Estimates for ideal, clean interfaces

[ML-predicted r²SCAN+rVV10] body-centered tetragonal In(110)/cubic Mo₃Ge(100) junction: work of separation = 2.73 J/m²
[ML-predicted r²SCAN+rVV10] Fm-3m SrF2(111) on Fm-3m GeTe(111): work of separation = 0.32 J/m²
[ML-predicted r²SCAN+rVV10] fcc Pd(111)/hexagonal MoC(101̄0) junction: work of separation = 4.57 J/m²
[ML-predicted r²SCAN+rVV10] orthorhombic Ni₂Ge(100)/ZrSi2-type HfGe₂(010) junction: work of separation = 3.25 J/m²